| Compound | Space group | Theory | Hydrostatic bulk modulus [GPa] |
|---|---|---|---|
| Ta6Ti2CN5 | P4/nmm, #129 | ML-DFT (r2SCAN) | 306 |
| NbNi6Rh | P4/mmm, #123 | ML-DFT (r2SCAN) | 225 |
| Ag3PTe4 | I-42m, #121 | ML-r²SCAN+rVV10 | 46 |
| Sc6GeP2Sb3 | C2/m, #12 | ML-DFT (r2SCAN) | 79 |
| Sr2Co2Si2C | C2/m, #12 | ML-DFT (r2SCAN) | 63 |
| AgTaMoS4 | Pmma, #51 | ML-r²SCAN+rVV10 | 72 |
| Ca4La9Hf6Ag4 | P-3, #147 | ML-DFT (r2SCAN) | 39 |
| Al2Cd3InP3SeS2 | P-1, #2 | ML-DFT (r2SCAN) | 58 |
| RbNaSm2O4 | P213 | ML-DFT (r2SCAN) | 78 |
| Ba4AlIr2O10 | Cmc21, #36 | ML-DFT (r2SCAN) | 98 |
| CrFeRuAl | I-4m2, #119 | ML-DFT (r2SCAN) | 161 |
| CrZn2As2 | Cmcm, #63 | ML-DFT (r2SCAN) | 78 |
| Na2Ga2B2TeO10 | P21/c, #14 | ML-DFT (r2SCAN) | 98 |
| CaCu2AsF8 | C2/m | ML-DFT (r2SCAN) | 43 |
| BaGa2Te2Se2 | Cccm | ML-r²SCAN+rVV10 | 27 |
| PuPO | Cmcm, #63 | ML-r²SCAN+U | 97 |
| MgGa2Au8 | C2/m, #12 | ML-DFT (r2SCAN) | 117 |
| Li3Sc3SnTe8 | R-3m, #166 | ML-DFT (r2SCAN) | 33 |
| Y3MoZr6 | R-3, #148 | ML-r²SCAN+U | 74 |
| K4CuAg7Te8 | P21/m, #11 | ML-r²SCAN+rVV10 | 30 |
| YGaGe4Pt6Au | P-31m, #162 | ML-DFT (r2SCAN) | 148 |
| Sr20Ag33 | C2/m, #12 | ML-r²SCAN+rVV10 | 39 |
| Y2Ni3CuGa2 | P3m1 | ML-DFT (r2SCAN) | 100 |
| Mn2ZrTi4O12 | P4/nbm, #125 | ML-r²SCAN+U | 167 |
| Y2SrIr2S8 | Cm, #8 | ML-DFT (r2SCAN) | 64 |
| Zr2Pd | P4/nmm, #129 | ML-DFT (r2SCAN) | 127 |
| C10H12O3Pb2 | P1, #1 | ML-r²SCAN+rVV10 | 16 |
| Mg3ScN3 | Pmma, #51 | ML-DFT (r2SCAN) | 117 |
| CaPrRh2 | P4/mmm, #123 | ML-DFT (r2SCAN) | 86 |
| Sr9Pr3IrRh2 | P3m1, #156 | ML-DFT (r2SCAN) | 20 |
| Rb6PtTe2 | I-4m2 | ML-r²SCAN+rVV10 | 13 |
| Li5Mg | Cmmm, #65 | ML-DFT (r2SCAN) | 17 |